Machine-learning estimates, not calculations

| formula | symmetry | case | functional | remark | result |
|---|---|---|---|---|---|
| zinc(II) oxide (ZnO) | - | interstitial Br (Brᵢ) diffusion, 3+ charge state | surrogate r2SCAN meta-GGA | - | migration barrier 0.92 eV |
| monoclinic ZrO2 | P21/c | B on Zr's site next to Ta on Zr's site | ML-estimated HSE06 hybrid DFT | - | binding energy Eb for Fermi energy at the conduction band edge (positive if bound) 0.34 eV |
| aluminum nitride (AlN) | - | La-Mn pair (LaAl–MnAl) | ML-predicted HSE06 hybrid DFT | shallow levels aren't counted | charge-state transition level (+1/0) referenced to the VBM 1.36 eV |
| corundum aluminium oxide | - | interstitial Zn (Znᵢ) diffusion, neutral charge state | ML-r2SCAN meta-GGA | - | migration barrier 1.44 eV |
| monoclinic ordered Hf₀.₅Zr₀.₅O₂ | Pc, no. 7 | K-Mg pair (KZr–MgZr), ordered alloy | surrogate HSE06 hybrid DFT | - | binding energy Eb for (K_Zr-Mg_Zr)′′ from K_Zr× + Mg_Zr′′ (positive if bound) 1.18 eV |
| 4H-silicon carbide | P6₃mc, no. 186 | defect pair of a Be atom occupying a Si lattice site and a vanadium atom occupying a Si lattice site | estimated HSE06 hybrid DFT | - | binding energy Eb for (Be_Si-vanadium_Si)′′′ from Be_Si′′ + vanadium_Si′ (positive if bound) -0.84 eV |
| cubic diamond (carbon) | - | Al-F pair (AlC–FC) | ML-HSE06 hybrid DFT | - | binding energy Eb for (Al_C-F_C)• from Al_C′ + F_C•• (positive if bound) 5.55 eV |
| rutile stannic oxide | P4₂/mnm, no. 136 | La-Na pair (LaSn–NaSn) | ML-HSE06 hybrid DFT | - | binding energy Eb for neutral defects (positive if bound) 1.86 eV |
| monoclinic hafnium dioxide | - | Ba-C pair (BaHf–CHf) | ML-predicted HSE06 hybrid DFT | - | binding energy Eb for (Ba_Hf-C_Hf)′′ from Ba_Hf′′ + C_Hf× (positive if bound) 1.63 eV |
| 2H-WS2 | P63/mmc | As on S's site next to interstitial Ni | estimated HSE06 hybrid DFT | shallow levels aren't counted | charge-state transition level (0/-1) referenced to the VBM 1.14 eV |
| gallium(III) arsenide (GaAs) | - | Na-Si pair (NaGa–SiGa) | estimated HSE06 hybrid DFT | - | binding energy Eb for Fermi energy at the valence band edge (positive if bound) 0.39 eV |
| InGaZnO4 | P2/m | Ag on Ga's site next to Sn on In's site, an ordered alloy | estimated HSE06 hybrid DFT | - | binding energy Eb for neutral defects (positive if bound) 2.5 eV |
| β-silicon nitride | - | As-Li pair (As_Si–Liᵢ) | ML-HSE06 hybrid DFT | shallow levels aren't counted | charge-state transition level (+2/0) referenced to the VBM 2.51 eV |
| β-gallia | C2/m, no. 12 | B-Fe pair (BGa–FeGa) | surrogate HSE06 hybrid DFT | - | binding energy Eb for (B_Ga-Fe_Ga)•• from B_Ga• + Fe_Ga• (positive if bound) -0.01 eV |
| indium(III) phosphide (InP) | - | vacancy-F pair (V_P–Fᵢ) | ML-HSE06 hybrid DFT | - | binding energy Eb for Fermi energy at the conduction band edge (positive if bound) 0.83 eV |
| Si2N2O | Cmc21 | As on N's site next to Te on N's site | ML-predicted HSE06 hybrid DFT | - | binding energy Eb for (As_N-Te_N)′ from As_N× + Te_N′ (positive if bound) 0.51 eV |
| zircon-type hafnium orthosilicate | - | interstitial Mn (Mnᵢ) diffusion, 1+ charge state | ML-predicted r2SCAN meta-GGA | - | migration barrier 0.55 eV |
| zinc telluride (ZnTe) | - | defect pair of a S atom occupying a Te lattice site and vanadium in an interstitial position | ML-estimated HSE06 hybrid DFT | - | binding energy Eb for (S_Te-vanadiumᵢ)′ from S_Te× + vanadiumᵢ′ (positive if bound) 0.42 eV |
| anatase titania | I4₁/amd, no. 141 | Br-P pair (BrO–PTi) | ML-predicted HSE06 hybrid DFT | - | binding energy Eb for neutral defects (positive if bound) 0.63 eV |
| diamond cubic Si | Fd-3m | Pd on Si's site next to interstitial Cu | surrogate HSE06 hybrid DFT | - | binding energy Eb for neutral defects (positive if bound) 1.05 eV |
| germanium (Ge) | - | Ga-Te pair (GaGe–TeGe) | ML-HSE06 hybrid DFT | - | binding energy Eb for neutral defects (positive if bound) 1.58 eV |
| magnesia (MgO) | - | interstitial Pt (Ptᵢ) diffusion, neutral charge state | estimated r2SCAN meta-GGA | - | migration barrier 0.69 eV |
| gallium(III) nitride (GaN) | - | Y-Zn pair (YGa–ZnGa) | ML-estimated HSE06 hybrid DFT | - | binding energy Eb for (Y_Ga-Zn_Ga)′ from Y_Ga× + Zn_Ga′ (positive if bound) 0.05 eV |
| bixbyite indium sesquioxide | - | Ca-N pair (CaIn–NO) | ML-estimated HSE06 hybrid DFT | shallow levels aren't counted | charge-state transition level (+4/+3) referenced to the VBM 0.89 eV |
| cubic Y2O3 | Ia-3 | Cd on Y's site next to Mo on Y's site | surrogate HSE06 hybrid DFT | - | binding energy Eb for (Cd_Y-Mo_Y)′′ from Cd_Y′ + Mo_Y′ (positive if bound) 0.15 eV |
| rhombohedral lanthanum aluminum oxide | R3̄c, no. 167 | As-Fe pair (AsLa–FeAl) | ML-estimated HSE06 hybrid DFT | - | binding energy Eb for Fermi energy at the valence band edge (positive if bound) -0.17 eV |
| CaF2 | Fm-3m | Si on Ca's site next to a vacancy of F | estimated HSE06 hybrid DFT | shallow levels aren't counted | charge-state transition level (+1/0) referenced to the VBM 7.35 eV |
| zinc-blende boron arsenide | - | Ge-Hf pair (GeB–HfB) | surrogate HSE06 hybrid DFT | - | binding energy Eb for (Ge_B-Hf_B)× from Ge_B• + Hf_B• + 2 e⁻ (positive if bound) -0.31 eV |
| α-quartz SiO2 | P3221 | Ga on Si's site next to interstitial N | ML-HSE06 hybrid DFT | - | binding energy Eb for (Ga_Si-Nᵢ)′′ from Ga_Si′ + Nᵢ′ (positive if bound) -1.19 eV |
| zinc-blende ZnSe | F-43m | Na on Zn's site next to interstitial H | estimated HSE06 hybrid DFT | - | binding energy Eb for (Na_Zn-Hᵢ)′′ from Na_Zn′ + Hᵢ′ (positive if bound) -0.25 eV |
| A-type lanthanum(III) oxide | - | As-Hf pair (AsO–HfLa) | ML-estimated HSE06 hybrid DFT | shallow levels aren't counted | charge-state transition level (+6/+4) referenced to the VBM 1.67 eV |
| α-quartz germanium oxide | - | W-Ge pair (W_Ge–Geᵢ) | estimated HSE06 hybrid DFT | - | binding energy Eb for neutral defects (positive if bound) 1.61 eV |